Properties predicted by machine learning for materials that may not exist (not calculations)

| formula | space group | case | theory | remark | result |
|---|---|---|---|---|---|
| Ca5PdPt3Sn15 | R3m, rhombohedral | - | ML-DFT-r2SCAN | - | hyperbolic bandwidth 0.000 eV |
| B10Ca2Mg | Pbam, orthorhombic | - | ML-DFT-r2SCAN | - | avg. Im ε_inter for λ from 800 to 2500 nm 4.0 |
| Cu2MoO6Sr | R-3, rhombohedral | - | ML-r²SCAN+U and HSE06 | - | highest infrared-active longitudinal optical mode frequency 772 cm⁻¹ |
| Sr3YPd8 | Pmn21 | - | ML-DFT-r2SCAN | - | net magnetic moment μ 0.000 μ_B/atom |
| Ba11Ir4O24 | I41/a, tetragonal | - | ML-DFT-r2SCAN | - | m*_DOS (electrons) 8.5 mₑ |
| Au3SrZn(100) slab | I-4m2, tetragonal | - | ML-DFT-r2SCAN | - | half the trace of the surface stress tensor (tensile positive) 0.76 N/m |
| Al12Pt7Sr2 | P-3, trigonal | - | ML-DFT-r2SCAN | - | C_abs/V of a small sphere in water (400–700 nm) 20.1 μm²/μm³ |
| B2Ba2MgO6 | R-3m, rhombohedral | - | ML-r²SCAN shifted to the HSE06 gap | - | birefringence at 589 nm 0.094 |
| Zn2AuSbO6 | I212121 | - | ML-r²SCAN+rVV10 | - | cohesive energy of the solid 3.96 eV/atom |
| DyGeNbO6 | P312, trigonal | - | ML-DFT-r2SCAN | 4f moments left out | net magnetic moment μ 0.000 μ_B/atom |
| ordered Mg0.5Cd0.5Se(10-12) slab | P3m1, trigonal | from the bulk band edges | ML-DFT-HSE06 | - | electron affinity χ 4.17 eV |
| Ga3Ge4Sb | I4/mcm | - | ML-DFT-r2SCAN | - | solar energy absorption of an opaque layer 39.3 % |